Machine-learning estimates, not calculations

diamond-cubic carbon in No. 227, Ti diffusing interstitially, q=+1 by ML-estimated DFT-HSE06 => migration barrier 1.55 eV
α-quartz silica in No. 154, S-N pair (S_O–N_i) by ML-DFT-HSE06 (remark: shallow levels aren't counted) => trap level E_t − E_v (2+/+) 1.11 eV
4H-silicon carbide in No. 186, Ag-O pair (Ag_Si–O_C) by estimated DFT-HSE06 (remark: shallow levels aren't counted) => trap level E_t − E_v (+/0) 0.65 eV
hafnium oxide in No. 29, Fe-Lu pair (Fe_Hf–Lu_Hf) by ML-DFT-HSE06 => pairing energy (neutral pair from neutral constituents, positive if bound) 0.65 eV
bulk 2H-molybdenum disulfide in No. 194, vanadium diffusing interstitially, q=+2 by ML-DFT-r2SCAN => migration barrier 1.43 eV
anatase titanium dioxide in No. 141, Ni diffusing interstitially, q=+1 by ML-estimated DFT-HSE06 => migration barrier 0.63 eV
beta-gallium oxide in No. 12, C-C pair (C_Ga–C_O) by surrogate DFT-HSE06 => pairing energy (neutral pair from neutral constituents, positive if bound) 3.08 eV
silicon-I, Ge-Mn pair (Ge_Si–Mn_i) by estimated DFT-HSE06 (remark: shallow levels aren't counted) => trap level E_t − E_v (+/0) 1 eV
monoclinic zirconia in No. 14, Na-Zr pair (Na_Zr–Zr_O) by ML-predicted DFT-HSE06 (remark: shallow levels aren't counted) => trap level E_t − E_v (-/2-) 4.33 eV
alpha-Al2O3 in R-3c, Ta on Al's site next to Zn on Al's site by estimated DFT-HSE06 (remark: shallow levels aren't counted) => trap level E_t − E_v (+/0) 5.18 eV
hexagonal gallium nitride, Mn-Y pair (Mn_Ga–Y_Ga) by ML-estimated DFT-HSE06 => pairing energy (Mn_Ga^+ + Y_Ga^0 -> (Mn_Ga-Y_Ga)^+, positive if bound) 0.26 eV
wurtzite AlN in P63mc, B on Al's site next to interstitial O by surrogate DFT-HSE06 (remark: shallow levels aren't counted) => trap level E_t − E_v (0/2-) 3.42 eV
wurtzite ZnO in P63mc, Mo on Zn's site next to Si on Zn's site by ML-predicted DFT-HSE06 (remark: shallow levels aren't counted) => trap level E_t − E_v (3+/2+) 1.93 eV
zinc-blende gallium arsenide, S-Ga pair (S_As–Ga_i) by ML-predicted DFT-HSE06 (remark: shallow levels aren't counted) => trap level E_t − E_v (2+/0) 1.07 eV
HfZrO4 in Pc, C on O's site next to In on Zr's site, an ordered alloy by surrogate DFT-HSE06 => pairing energy (neutral pair from neutral constituents, positive if bound) 3.01 eV